Estimated by a model fitted to DFT

Cu₂SnTe₃ (101) (Imm2)/TiSi₂ (001) (Fddd) stack by estimated r2SCAN+rVV10 → ideal work of separation (W_sep) 1.6 J/m2